Calculated results with some random noise added

Formula; Symmetry; Case; Theory; Remark; Result
3C-SiC; F-43m; complex of an interstitial H atom and the Si vacancy at nearest-neighbour separation; approximate HSE06; v_Si–H_i can rearrange into a lower defect; 0/-1 level, VBM-referenced 2.22 eV
m-HfO2; -; interstitial O beside Sn on the Hf site; approximate HSE06; -; binding energy (positive if they attract) (between neutral defects) -0.07 eV